# Properties predicted by machine learning for real and hypothetical materials

IrMo2Zn (space group Fm-3m) was studied in ML-DFT-r2SCAN, where its interband ε2 (5 eV) equals 11.8.
Within ML-DFT-r2SCAN, BaZn4Ga2Fe4Cu3 (space group P4mm) is found to have an interband ε2 (5 eV) of 6.01.
BaPd4Te2 (space group I4/mcm) was studied in ML-DFT-r2SCAN, where its interband ε2 (5 eV) equals 5.89.
Sr3Sb4Sn4 (space group Immm) was studied in ML-DFT-r2SCAN, where its interband ε2 (5 eV) equals 5.70.
Within ML-DFT-r2SCAN, Y2Mg3ScAgPd2 (space group P4_2/mmc) is found to have an interband ε2 (5 eV) of 5.52.
Within ML-DFT-r2SCAN, Fe12CoCu2BW2 (space group Imm2) is found to have an interband ε2 (5 eV) of 8.29.
Sr7Gd2Al7Os (space group P6_3/mmc) was studied in ML-r²SCAN+rVV10, where its interband ε2 (5 eV) equals 4.64.
Within ML-DFT-r2SCAN, Na12Zn3InPt4 (space group P-6m2) is found to have an interband ε2 (5 eV) of 2.08.
Within ML-DFT-r2SCAN, Hf2Zr3Rh3 (space group I4mm) is found to have an interband ε2 (5 eV) of 11.7.
La2In3Ge5Bi4S4O14 (space group R-3) was studied in ML-r²SCAN+rVV10, where its interband ε2 (5 eV) equals 4.70.
Ca3Au9Tl2 (space group Immm) was studied in ML-DFT-r2SCAN, where its interband ε2 (5 eV) equals 5.20.
BaRhZn (space group P4/nmm) was studied in ML-DFT-r2SCAN, where its interband ε2 (5 eV) equals 3.62.
Within ML-DFT-r2SCAN, Zr3Ir4Zn4 (space group Immm) is found to have an interband ε2 (5 eV) of 9.4.
Within ML-DFT-r2SCAN, Y3AlB6Ir6 (space group F222) is found to have an interband ε2 (5 eV) of 9.2.
Within ML-DFT-r2SCAN, CuGe2 (space group P1) is found to have an interband ε2 (5 eV) of 8.13.
Within ML-DFT-r2SCAN, Sc6SbAs5 (space group C2/m) is found to have an interband ε2 (5 eV) of 8.33.